Machine-learning estimates, not calculations

Interstitial K next to interstitial vanadium (V, which isn't a vacancy) in C (space group Fd-3m) was studied in ML-estimated HSE06 hybrid DFT, where its binding energy (positive if they attract) (Fermi level at the valence band's top) equals -1.16 eV.
Within ML-predicted HSE06, one Ta atom in place of a host Hf atom immediately neighbouring a single Ni interstitial in monoclinic HfO2 (space group P21/c) is found to have a binding energy (positive if they attract) (Ta_Hf(0) + Ni_i(0) → Ta_Hf–Ni_i(0)) of 0.41 eV.
Within estimated HSE, a pair made of a vanadium interstitial and a sodium substitutional on zirconium in m-zirconium dioxide is found to have a binding energy (positive if they attract) (Na_Zr(-1) + vanadium_i(+3) + h⁺ → Na_Zr–vanadium_i(+3)) of 1.52 eV.
A complex of a lanthanum atom occupying an aluminum site and tungsten substituting for aluminum in α-Al2O3 was studied in estimated HSE06 (remark: shallow levels aren't counted), where its ε(+2/+1) − E_V equals 3.47 eV.
Within estimated r2SCAN, the +2 state of Cd in interstitial configuration in GaN (wurtzite) is found to have a long-range migration barrier of 0.98 eV.
The C_Si-Sn_Si pair in β-Si3N4 was studied in ML-predicted HSE06, where its binding energy for all-neutral constituents equals 0.45 eV.
The S-on-C substitution immediately neighbouring the Se_C substitutional defect in 4H-SiC was studied in estimated HSE06, where its binding energy (positive if they attract) (S_C(+1) + Se_C(0) → S_C–Se_C(+1)) equals 0.21 eV.
Within ML-estimated HSE06, Ba on the Zn sublattice directly beside substitutional Be on the Zn site in crystalline InGaZnO4, with Ga and Zn ordered in rows is found to have a binding energy (Fermi level at the valence band's top) of 0.48 eV.